Estimated by a model fitted to DFT

A complex of potassium in place of one hafnium atom and tungsten replacing a hafnium atom in monoclinic HfO2 (space group P21/c) was studied in ML-predicted HSE06 (remark: shallow levels aren't counted), where its transition level below conduction band (+2/+1) equals 5.09 eV. Within surrogate HSE06, a complex of lanthanum on the gallium site and scandium substituting for indium in crystalline InGaZnO4, with Ga and Zn ordered in rows (remark: shallow levels aren't counted) is found to have a depth of the +2/+1 level below the CBM of 2.89 eV. Within surrogate HSE06, an extra Na atom between lattice sites with W on the Ga sublattice as its nearest neighbour in zinc-blende GaAs (remark: shallow levels aren't counted) is found to have a +3/+2 thermodynamic level below the CBM of 1.31 eV. Within estimated HSE06, one Sb atom in place of a host Al atom with a single S atom replacing N as its nearest neighbour in 2H-AlN (remark: shallow levels aren't counted) is found to have a +3/+1 transition level relative to the CBM (downward) of 2.88 eV. Within ML-predicted HSE06, the F_N-N_i complex in wurtzite GaN (remark: shallow levels aren't counted) is found to have a distance of the +1/-1 level below the conduction band of 0.12 eV.